Estimates for ideal, clean interfaces

Crystal & Method & Remark & Work of separation [J/m²] \\
\hline
tetragonal Ti$_5$Si$_4$(001) on a hexagonal tungsten mononitride (10$\bar{1}$0) substrate & ML-r2SCAN+rVV10 & - & 2.73 \\
cubic silver(100) on a monoclinic scandium tantalate (110) substrate & ML-r2SCAN+rVV10 & this method failed a lab check: work of separation & 0.68 \\
cubic HoRh(111) on a tetragonal ditantalum boride (001) substrate & ML-r2SCAN+rVV10 & - & 4.29 \\
hexagonal BaAg$_5$(10$\bar{1}$0) on a tetragonal cadmium tin arsenide (110) substrate & ML-r2SCAN+rVV10 & this method failed a lab check: work of separation & 1.59 \\
I41md NbP(001) on P42/mnm MoO2(001) & ML-r2SCAN+rVV10 & - & 3.74 \\
cubic lutetium monosulfide (100) on a cubic lanthanum stannate (100) substrate & ML-r2SCAN+rVV10 & this method failed a lab check: work of separation & 3.64 \\
cubic niobium(110) on an orthorhombic thorium disulfide (100) substrate & ML-r2SCAN+rVV10 & this method failed a lab check: work of separation & 2.27 \\
Pnma YF3(010) on Pnnm CaBr2(010) & ML-r2SCAN+rVV10 & - & 0.58 \\
cubic calcium(111) on a monoclinic PbTi$_3$O$_7$(001) substrate & ML-r2SCAN+rVV10 & this method failed a lab check: work of separation & 2.44 \\
orthorhombic tantalum iridium telluride (001) on a tetragonal indium(101) substrate & ML-r2SCAN+rVV10 & - & 0.49 \\
P63/mcm Ti5Si3(0001) on P63/mmc PdTe(0001) & ML-r2SCAN+rVV10 & - & 4.22 \\
monoclinic titanium monoxide (001) on an orthorhombic tin monosulfide (100) substrate & ML-r2SCAN+rVV10 & this method failed a lab check: work of separation & 1.32 \\